# Machine-learning estimates for real and hypothetical materials (not first-principles results)

Q: What does ML-r2SCAN with HSE06 band edges give for ScSn₂ on AlGaN₂(0001) (remark: this method failed a lab check)?
A: The hole injection barrier is 2.8 eV.

Q: What does ML-r2SCAN give for Ba₄Ni₂C₅ [Pmm2]?
A: The ρλ along the worst axis is 192 ×10⁻¹⁶ Ω m².